Approximate values: calculated results with some random noise added.

Using approximate r2SCAN+rVV10 with HSE06 band edges, we find that the conduction band offset Ec(ZnSe) − Ec(Ge₂As₂Te₅) for F-43m ZnSe(111)A on P-3m1 Ge2As2Te5(0001) is about 1.3 eV.
Our approximate r2SCAN+rVV10 with HSE06 band edges estimate of the conduction band offset Ec(Rh₂O₃) − Ec(HfO₂) for P4₂/nmc HfO₂(100) covered by Pbcn Rh₂O₃(001) is about -2.8 eV.
Based on approximate r2SCAN+rVV10 with HSE06 band edges, the conduction band offset Ec(BaWO₄) − Ec(SiSe₂) for Ibam SiSe₂(110) covered by I4₁/a BaWO₄(001) is estimated at about 1.9 eV.
Result for Pm3̄m KMgH₃(110) covered by I4̄2d CdSnP₂(110), approximate r2SCAN+rVV10 with HSE06 band edges level, conduction band offset Ec(CdSnP₂) − Ec(KMgH₃): -0.57 eV.
Entry for Fm3̄m GeTe(100) covered by C2/m Sb₂AsS₂(201̄): approximate r2SCAN+rVV10 with HSE06 band edges conduction band offset Ec(Sb₂AsS₂) − Ec(GeTe) = 0.59 eV.
The table lists the approximate r2SCAN+rVV10 with HSE06 band edges conduction band offset Ec(BaTiO₃) − Ec(Ca₃BiN) for Pm3̄m Ca₃BiN(110) covered by R3m BaTiO₃(112̄0) as -0.99 eV.
For P4̄m2 InGaP₂(001) [zincblende (100)] covered by P4₂/nmc Zn₃P₂(001), the conduction band offset Ec(Zn₃P₂) − Ec(InGaP₂) expected from approximate r2SCAN+rVV10 with HSE06 band edges is 0.11 eV.
For P4/nmm SnO(001) on P63mc GaN(11-20), the approximate r2SCAN+rVV10 with HSE06 band edges conduction band offset Ec(SnO) − Ec(GaN) is -1.8 eV.
The conduction band offset Ec(Si) − Ec(InSe) for Fd-3m Si(111) on R3m InSe(0001), according to approximate r2SCAN+rVV10 with HSE06 band edges, is about -1.13 eV.
In approximate r2SCAN+rVV10 with HSE06 band edges, the conduction band offset Ec(HfSe₂) − Ec(Ga₂O₃) associated with R3̄c Ga₂O₃(0001) covered by P3̄m1 HfSe₂(0001) is -1.98 eV.
Approximate r2SCAN+rVV10 with HSE06 band edges conduction band offset Ec(CsH) − Ec(AcOBr) for P4/nmm AcOBr(001) covered by Fm3̄m CsH(100): about 1.8 eV.
Note on Fm3̄m TbN(100) covered by P4₂/mnm SnO₂(100) (remark: 4f levels left out): conduction band offset Ec(SnO₂) − Ec(TbN) with approximate r2SCAN+rVV10 with HSE06 band edges is -1.27 eV.
Modelling P6₃/mmc GaSe(0001) covered by R3̄c Al₂O₃(0001) with approximate r2SCAN+rVV10 with HSE06 band edges, one finds that the conduction band offset Ec(Al₂O₃) − Ec(GaSe) is 3.80 eV.
In this work, the conduction band offset Ec(BaSe₃) − Ec(SrTe) for Fm3̄m SrTe(100) covered by P4̄2₁m BaSe₃(001) at the approximate r2SCAN+rVV10 with HSE06 band edges level is -1.4 eV.
Approximate r2SCAN+rVV10 with HSE06 band edges | Fm3̄m MgO(100) covered by Pnma SrHfO₃(010) | conduction band offset Ec(SrHfO₃) − Ec(MgO) | -1.2 eV
According to approximate r2SCAN+rVV10 with HSE06 band edges, the conduction band offset Ec(BaWO₄) − Ec(RuAl₂) for I41/a BaWO4(001) on Fddd RuAl2(001) equals 0.79 eV.
The approximate r2SCAN+rVV10 with HSE06 band edges conduction band offset Ec(Si₃N₄) − Ec(BAs) for P63/m Si3N4(10-10) on F-43m BAs(110) is about 2.82 eV.
In the approximate r2SCAN+rVV10 with HSE06 band edges description of Pnnm Bi2O2S(011) on P4mm PbTiO3(100), the conduction band offset Ec(Bi₂O₂S) − Ec(PbTiO₃) is about -1.5 eV.
